Estimates for ideal, clean interfaces

## BaMg<sub>2</sub>As<sub>2</sub> (0001) [P-3m1] covered by Co<sub>2</sub>FeAl (111) [Fm-3m]
estimated r2SCAN+rVV10 results
remark: this method failed a lab check: work of separation
separation work: 1.81 J m-2